Surrogate-model predictions for materials that may not exist (not first-principles results)

* Sr2InRuO6 (Cm), (010) surface, from the bulk band edges: ML-DFT (r2SCAN) ionization potential 5.64 eV
* Na2Li2B2S5 (110) (Cmcm, No. 63), from the bulk band edges: ML-hybrid DFT (HSE06) ionization potential 5.79 eV
* Ca32HfTi7As32 (001) (Pbcn, No. 60), from the bulk band edges: ML-r2SCAN+rVV10 ionization potential 3.35 eV
* K2Ca5V3O17 (011) (Pnnm, No. 58), from the bulk band edges: ML-hybrid DFT (HSE06) ionization potential 6.11 eV